* rhombohedral CsZn2SbCl8 (space group #148): ML-r2SCAN+rVV10 estimated band gap Eg 3.4 eV
* orthorhombic Tl2V2SnBr3F6 (space group #71): ML-r2SCAN+U+rVV10 estimated band gap Eg 1.5 eV